Q: What does ML-r2SCAN+rVV10 give for a dilute Ba solute in Sb (R-3m)?
A: The enthalpy of solution from the pure element is -1.1 eV.

Task: estimate the ML-r²SCAN result for a single hafnium impurity atom in body-centered cubic Mo.
Answer: enthalpy of solution from the pure element -0.5 eV

Task: estimate the ML-r²SCAN result for a dilute Sb solute in Ir (Fm-3m).
Answer: enthalpy of solution from the pure element 1.3 eV

Q: What does ML-r²SCAN give for a dilute Hf solute in Rh (P6/mmm)?
A: The enthalpy of solution from the pure element is -2.6 eV.

Q: What does ML-r2SCAN+rVV10 give for a single zirconium impurity atom in monoclinic Ca (No. 12)?
A: The enthalpy of solution from the pure element is 1.0 eV.

Q: What does ML-r²SCAN give for a single aluminum impurity atom in fcc In?
A: The enthalpy of solution from the pure element is 0.5 eV.

Task: estimate the ML-r²SCAN result for a dilute Nb solute in Ti (Im-3m).
Answer: enthalpy of solution from the pure element 0.3 eV

Task: estimate the ML-r²SCAN result for a single cobalt impurity atom in hexagonal Ru (No. 194).
Answer: enthalpy of solution from the pure element 0.6 eV